Machine-learning estimates, not calculations

{"formula": "baddeleyite (ZrO2)", "case": "Sr on Zr's site next to interstitial Fe", "xc": "ML-predicted HSE06", "binding energy (Fermi level at mid-gap) [eV]": 0.86}
{"formula": "w-AlN", "case": "1NN complex of substitutional Si on the N site with Zn on the Al sublattice", "xc": "ML-estimated HSE06", "pair binding energy (Si_N(+2) + Zn_Al(-1) → Si_N–Zn_Al(+1)) [eV]": 2.09}